Wherever a method is named below, the value is a machine-learned estimate of what it would give, not a calculation or measurement. Some random noise has been added.

The binding energy (neutral pair from neutral constituents, positive if bound) for Cd on Hf's site next to Re on Hf's site in monoclinic HfO2 (P21/c), according to estimated HSE, is about 1.40 eV.
The predicted binding energy of the added interstitial for a single As3V defect in diamond cubic Si (Fd-3m) after capturing the N_i defect (remark: all defects neutral), using estimated HSE, is about 1.40 eV.
The value we adopt for the estimated r²SCAN best-site segregation energy of substitutional C on the Ge site located at the Ge (001)/NbB2 (AlB2 type) boundary (remark: an idealized interface) is -1.5 eV.
Note that the estimated HSE pairing energy (positive = bound) for neutral defects for the zinc–tin complex (Zn_Si–Sn_Si) in diamond cubic Si is 0.2 eV.
The entry for the $\mathrm{H_{Ge}}$-$\mathrm{N_{i}}$ associate in zinc blende Si$_{0.5}$Ge$_{0.5}$ (an ordered alloy) records the estimated HSE binding energy (positive if they attract) (between neutral defects) as 3.4 eV.
This section concerns Mn on C's site next to Sb on C's site in diamond (C), whose E_bind for neutral defects (energy cost of separating the pair) in estimated HSE is 4.9 eV.
The estimated r2SCAN+rVV10 work of separation after relaxation for the Cu3Au (111)-on-rock salt-structured MgO (001) interface carrying 3.0e14 O atoms per square centimetre (remark: this method failed a lab check: a work of adhesion's change between two substrates) is 1.0 J m⁻².
